Compound & Space group & Method & Static relative permittivity \\
\hline
NiMg$_{15}$O$_{16}$ & #8 & ML-r2SCAN, with HSE06's ε∞ & 9.8 \\
PS$_2$ & #2 & ML-r2SCAN and r2SCAN+rVV10 & 8.8 \\
AlCd$_2$AgS$_4$ & #121 & ML-r2SCAN and r2SCAN+rVV10 & 8.3 \\
PtP$_2$O$_6$Cl$_2$ & #147 & ML-r2SCAN and r2SCAN+rVV10 & 5.25 \\